{"formula": "AuSr2O3", "sg": "C2/m, no. 12", "xc": "ML-DFT-r2SCAN", "remark": "without LO-TO splitting", "maximum zone-center phonon frequency (no LO-TO splitting) [cm^-1]": 554}
{"formula": "TlFeTe2", "sg": "I-42d", "xc": "ML-DFT-r2SCAN", "hole effective mass mh* [m0]": 0.93}
{"formula": "glassy Si0.68Sc0.32O1.162N0.452", "xc": "ML-DFT-HSE06", "remark": "a learned potential made the glass", "estimated Eg including tail states [eV]": 4.33}
{"formula": "InSr2O3Cl", "sg": "P4/nmm, no. 129", "xc": "ML-r²SCAN+rVV10", "hole effective mass mh* [m0]": 0.95}
{"formula": "MgSr2O2Te", "sg": "P4/mmm, no. 123", "case": "La at the Sr position", "xc": "ML-DD-RSH-CAM", "remark": "further charges may be stable", "E(+1/0) - E_VBM [eV]": 2.83}
{"formula": "interface between ScNiGa2 and β-Ga2O3(100)", "xc": "ML-r²SCAN with HSE06 band edges", "remark": "this method failed a lab check", "electron injection barrier [eV]": 0.00}
{"formula": "Al2ZnRh", "sg": "I4/mmm, no. 139", "case": "(116) face", "xc": "ML-DFT-r2SCAN", "electron work function [eV]": 4.43}
{"formula": "Cu2Au2Zn", "sg": "Immm", "xc": "ML-DFT-r2SCAN", "plasma frequency [eV]": 7.96}
{"formula": "Ga", "sg": "Fm-3m", "case": "dilute Ti solute", "xc": "ML-DFT-r2SCAN", "ΔH_sol (elemental solute reference) [eV]": -1.07}
{"formula": "interface between crystalline Nb3W and HfO2", "xc": "ML-DFT-r2SCAN", "remark": "a learned potential made the glass", "W_sep (unrelaxed) [J m-2]": 3.08}
{"formula": "glassy (Ta2O5)0.72(Y2O3)0.28", "xc": "ML-r²SCAN with HSE06's shift", "remark": "a learned potential made the glass; this method failed a lab check", "estimated optical band gap Eg from the Tauc plot [eV]": 4.80}
{"formula": "Al2Ti4C3", "sg": "P-3m1, no. 164", "case": "(0001) face", "xc": "ML-RPBE", "RPBE-calculated carbon adsorption energy ΔE_C* [eV]": 2.99}